# Neural-network predictions

| formula | space group | functional | result |
|---|---|---|---|
| ZnGa$_{3}$Co$_{2}$Ir$_{2}$Rh$_{2}$ | P2$_{1}$/m | ML-DFT-r2SCAN | intraband plasma frequency 3.93 eV |
| AlNi2Pt | Pmm2 | ML-DFT-r2SCAN | intraband plasma frequency 4.36 eV |
| rhombohedral Cu2RhCoSc4 | No. 166 | ML-DFT-r2SCAN | intraband plasma frequency 3.64 eV |
| LiNi$_{2}$Ag | P6$_{3}$/mmc | ML-DFT-r2SCAN | unscreened plasma frequency ω$_{p}$ from the r²SCAN functional 4.95 eV |
| TiTe$_{2}$ (titanium ditelluride) | P$\bar{3}$m1 | ML-r2SCAN+rVV10 | intraband plasma frequency 2.75 eV |
| Ga4LuTe7 | P-4m2 | ML-r2SCAN+rVV10 | intraband plasma frequency 2.09 eV |
| HfAlNi6Pt6 | R3m | ML-DFT-r2SCAN | intraband plasma frequency 3.43 eV |
| ZrCo$_{4}$Mg | F$\bar{4}$3m | ML-DFT-r2SCAN | intraband plasma frequency 3.74 eV |
| FeNi$_{4}$Zn$_{5}$ | P4/mmm | ML-DFT-r2SCAN | intraband plasma frequency 4.86 eV |
| Na$_{7}$La$_{7}$Sc$_{7}$Se$_{10}$S$_{7}$ | Pmmn | ML-DFT-r2SCAN | intraband plasma frequency 1.95 eV |
| Ba$_{4}$CoAg | F$\bar{4}$3m | ML-DFT-r2SCAN | intraband plasma frequency 1.28 eV |
| Zr2CoAl8 | P4/mmm | ML-DFT-r2SCAN | intraband plasma frequency 4.58 eV |